Values estimated by a neural network for possibly hypothetical materials (not calculations).

Calculations on tetragonal Al2GeN4Zn (No. 121) with ML-r2SCAN yield a vibrational free energy (200 K) of 82.7 meV/atom.